A fitted model's guesses for materials that may not exist.

With ML-r2SCAN, we obtain for ordered Hf0.5Zr0.5O2(110) [I41md, #109] (from the bulk band edges) an ionization potential of 7.86 eV. With ML-HSE06, we obtain for the (001) surface of SbAsS3 [Pnma] (from the bulk band edges) an ionization potential of 5.84 eV. Calculations on AgGeSbSe3(201) [Cc, #9] (from the bulk band edges) with ML-r2SCAN yield an ionization potential of 5.17 eV. Calculations on the (110) surface of RbYSiS4 [Pbcm] (from the bulk band edges) with ML-r2SCAN+rVV10 yield an ionization potential of 6.04 eV.